| Compound | Space group | Functional | Remark | Result |
|---|---|---|---|---|
| Sn(100)/anti-rutile-structured Ti2N(110) stack | - | ML-r2SCAN+rVV10 | this method failed a lab check | interfacial cleavage energy 2.71 J/m² |
| monoclinic Ca2SiO4 (C2S) | C2/c | ML-r²SCAN | - | electronic part of the relative permittivity (εel) 2.95 |
| triclinic Cs3 O14 V5 | P1 | ML-r²SCAN | - | B0 23.5 GPa |
| RhGa8 | I4/mcm | ML-r²SCAN | - | bare plasma frequency ωpl 4.82 eV |